Approximate values from a learned model for possibly hypothetical materials (not simulated directly)

Crystal; Space group; Theory; Result
Ni9Pt7; R-3m; ML-r2SCAN, quasi-harmonic to first order; mean linear thermal expansion coefficient at 300 K from r2SCAN 10.9 ppm/°C
ErCu6Al6; Immm; ML-r2SCAN, quasi-harmonic to first order; mean linear thermal expansion coefficient at 300 K from r2SCAN 13.1 ppm/°C
ScMg2Au; Cmcm; ML-r2SCAN, quasi-harmonic to first order; mean linear thermal expansion coefficient at 300 K from r2SCAN 14.9 ppm/°C
Ti2InN; P2; ML-DFT (r2SCAN); mean linear CTE at 300 K 8.6 ppm/°C